CsMg2(FeO3)Cl2 (space group R32) | ML-r2SCAN shifted to the HSE06 gap | direct optical absorption onset E_onset at 1 μm⁻¹: 4.3 eV
Rb2LiScI6 (space group Fm-3m) | ML-r2SCAN+rVV10 shifted to the HSE06 gap | direct optical absorption onset E_onset at 1 μm⁻¹: 3.3 eV
Ag2PbFeF8 (space group P-1) | ML-r2SCAN+rVV10 shifted to the HSE06 gap | direct optical absorption onset E_onset at 1 μm⁻¹: 1.0 eV
Ba3V2Se2S2O3 (space group Fmm2) | ML-r2SCAN+rVV10 shifted to the HSE06 gap | direct optical absorption onset E_onset at 1 μm⁻¹: 1.7 eV
RbNaTaPO6 (space group R3m) | ML-r2SCAN shifted to the HSE06 gap | direct optical absorption onset E_onset at 1 μm⁻¹: 4.9 eV
KGd(CO3)2 (space group C2/c) | ML-r2SCAN shifted to the HSE06 gap | direct optical absorption onset E_onset at 1 μm⁻¹: 6.5 eV
MgBe4Se2S3 (space group Imm2) | ML-r2SCAN+rVV10 shifted to the HSE06 gap | direct optical absorption onset E_onset at 1 μm⁻¹: 4.8 eV
Gd5H16CrN2Se4 (space group P-1) | ML-r2SCAN+rVV10 shifted to the HSE06 gap | direct optical absorption onset E_onset at 1 μm⁻¹: 2.7 eV
InGeSe (space group R-3m) | ML-r2SCAN+rVV10 shifted to the HSE06 gap | direct optical absorption onset E_onset at 1 μm⁻¹: 0.9 eV
Na2ZrBr4F2 (space group C2/m) | ML-r2SCAN+rVV10 shifted to the HSE06 gap | direct optical absorption onset E_onset at 1 μm⁻¹: 4.2 eV
KInBr3 (space group P-1) | ML-r2SCAN+rVV10 shifted to the HSE06 gap | direct optical absorption onset E_onset at 1 μm⁻¹: 3.6 eV
Cs2Rb4Mn3F18 (space group P-3m1) | ML-r2SCAN+U shifted to the HSE06 gap | direct optical absorption onset E_onset at 1 μm⁻¹: 5.4 eV
RbUTaSe6 (space group Imma) | ML-r2SCAN shifted to the HSE06 gap | direct optical absorption onset E_onset at 1 μm⁻¹: 1.1 eV
C15H12Ga2O3 (space group P21) | ML-r2SCAN+rVV10 shifted to the HSE06 gap | direct optical absorption onset E_onset at 1 μm⁻¹: 4.0 eV
Rb2Cu3SnF12 (space group P21/c) | ML-r2SCAN shifted to the HSE06 gap | direct optical absorption onset E_onset at 1 μm⁻¹: 4.9 eV
Hf2Ni2AlSb (space group I-42d) | ML-r2SCAN shifted to the HSE06 gap + SOC | direct optical absorption onset E_onset at 1 μm⁻¹: 0.9 eV
RbBa2Mg2F9 (space group R3m) | ML-r2SCAN shifted to the HSE06 gap | direct optical absorption onset E_onset at 1 μm⁻¹: 9.5 eV
Li2TlZnCl8 (space group P-1) | ML-r2SCAN+U shifted to the HSE06 gap | direct optical absorption onset E_onset at 1 μm⁻¹: 1.6 eV
C18H18Nb4CoO6 (space group P-1) | ML-r2SCAN+rVV10 shifted to the HSE06 gap | direct optical absorption onset E_onset at 1 μm⁻¹: 2.8 eV
WP3O9 (space group Cc) | ML-r2SCAN+U shifted to the HSE06 gap | direct optical absorption onset E_onset at 1 μm⁻¹: 4.4 eV
YBi2ScO6 (space group R3) | ML-r2SCAN shifted to the HSE06 gap | direct optical absorption onset E_onset at 1 μm⁻¹: 4.4 eV
LiSr2AlO4 (space group P21/m) | ML-r2SCAN shifted to the HSE06 gap | direct optical absorption onset E_onset at 1 μm⁻¹: 6.0 eV
Li2CeRhO4 (space group P-1) | ML-r2SCAN+U shifted to the HSE06 gap | direct optical absorption onset E_onset at 1 μm⁻¹: 2.0 eV
KIn(SeO4)2 (space group C2/m) | ML-r2SCAN shifted to the HSE06 gap | direct optical absorption onset E_onset at 1 μm⁻¹: 5.5 eV
YFeWO6 (space group P-31c) | ML-r2SCAN+U shifted to the HSE06 gap | direct optical absorption onset E_onset at 1 μm⁻¹: 3.8 eV
Na2YScMo6O16 (space group P2/m) | ML-r2SCAN shifted to the HSE06 gap | direct optical absorption onset E_onset at 1 μm⁻¹: 1.8 eV
CaMnOS (space group P63mc) | ML-r2SCAN shifted to the HSE06 gap | direct optical absorption onset E_onset at 1 μm⁻¹: 3.8 eV
LiGdW2O8 (lithium gadolinium double tungstate) (space group P2/c) | ML-r2SCAN shifted to the HSE06 gap | direct optical absorption onset E_onset at 1 μm⁻¹: 5.3 eV
Rb2GeO2 (space group P212121) | ML-r2SCAN shifted to the HSE06 gap | direct optical absorption onset E_onset at 1 μm⁻¹: 3.4 eV
Cs2PdF4 (space group P4/mmm) | ML-r2SCAN+rVV10 shifted to the HSE06 gap | direct optical absorption onset E_onset at 1 μm⁻¹: 6.0 eV
K2PbThTe4 (space group P2/m) | ML-r2SCAN+rVV10 shifted to the HSE06 gap | direct optical absorption onset E_onset at 1 μm⁻¹: 2.5 eV
PaSe2I (space group Pmmn) | ML-r2SCAN+rVV10 shifted to the HSE06 gap | direct optical absorption onset E_onset at 1 μm⁻¹: 1.7 eV